Estimates for ideal, clean interfaces

compound	theory	remark	work of separation [J/m²]
MgAg(100)/Sr3P2O8(01-12) stack	ML-r2SCAN+rVV10	this method failed a lab check: work of separation	0.83
SnO2(101)/Ba2MgWO6(111) stack	ML-r2SCAN+rVV10	-	1.48
K3Sb(0001)/InGaO3(0001) stack	ML-r2SCAN+rVV10	-	1.19
NbC(100)/HfSiS(001) stack	ML-r2SCAN+rVV10	-	0.66